- HfMgBr6 (No. 148): ML-r2SCAN+rVV10 estimated bandgap energy 3.28 eV
- (010) CoCs2P4O12 surface (No. 14): ML-RPBE ΔE_O (RPBE) 2.69 eV
- ZnCd2S3 (No. 9): ML-r2SCAN+rVV10 average lattice thermal conductivity κ_L at 300 K without isotope scattering (Boltzmann transport equation, r2SCAN) 7.5 W m-1 K-1
- Ca8MgIn6Sn (I4/mcm): ML-r²SCAN estimated bandgap energy 0.00 eV
- (001) PtY6As2S3 surface (No. 12): ML-r2SCAN+rVV10 surface energy σ 1.28 J m⁻²
- Pb2SeI2 (No. 166): ML-r2SCAN+rVV10 hole effective mass 0.54 m_e
- β-AlInxGa1−xO3 (x = 0.25)/β-Al1.25In0.5Ga0.25O3 heterojunction on β-AlGaO3(−201): an ML model of a dielectric-dependent hybrid + spin-orbit coupling (remark: this method failed a lab check) valence-band edge of the first layer above that of the second layer -0.19 eV
- antifluorite Na2O(111)/trigonal GeO2(10-10) junction, fit 3: ML-r2SCAN+rVV10 with HSE06 band edges valence-band edge of the film above that of the substrate 2.80 eV
- YIn on Si(001), with P segregated at the interface: ML-r2SCAN with HSE06 band edges (remark: this method failed a lab check) Schottky barrier height for electrons 0.15 eV
- AgSr2O2Cl (No. 166): ML-r²SCAN bulk modulus B 54 GPa
- V6CuSbIr6Pd6 (No. 10): ML-r²SCAN plasma frequency 2.98 eV
- NiMnP2O8 (No. 2): ML-r2SCAN+U bulk modulus B 83 GPa
- P solute in Co at 450 K: ML-r²SCAN GB segregation free energy -0.90 eV
- Nb10Ni3N9 (R-3m), (01-18) surface: ML-r²SCAN work function Φ 3.39 eV
- amorphous Si39Al27Zr23B11 oxynitride with 33% N: ML-r2SCAN+rVV10 (remark: a learned potential made the glass) density ρ 3.46 g/cm3
- a-Sb–Se–S (32 at.% Sb, 18 at.% Se and 50 at.% S): ML-r2SCAN+rVV10 (remark: a learned potential made the glass) Young's modulus 19.9 GPa
- Zn2CdS3 (No. 9): ML-r²SCAN ΔE_f -0.91 eV atom⁻¹
- (100) Y8Co8Si16AgRh7 surface (No. 8): ML-r²SCAN work function Φ 4.03 eV
- (111) N surface (No. 227), from the bulk band edges: ML-r²SCAN ionization energy 9.09 eV
- Sn2Ag13Ta3Se16S2 (No. 18): ML-r2SCAN and r2SCAN+rVV10 total (electronic + ionic) dielectric constant 8.0
- crystalline NbWC2/Al2O3: ML-r²SCAN (remark: a learned potential made the glass; this method failed a lab check) effective work function 4.07 eV
- Sn3Nb8C6 (No. 187), tin vacancy migration, path: the easiest: ML-r2SCAN on a learned potential's paths migration energy barrier 0.98 eV
- a-Si-Ba-O-N (cation ratio Si:Ba = 87:13, N/(N+O) = 0.19): ML-r²SCAN (remark: a learned potential made the glass) static relative permittivity 6.40
- Mn2MgP2 (No. 164), magnesium vacancy migration, ion charge: 2, path: the easiest: ML-HSE06 on a learned potential's paths migration energy barrier 0.97 eV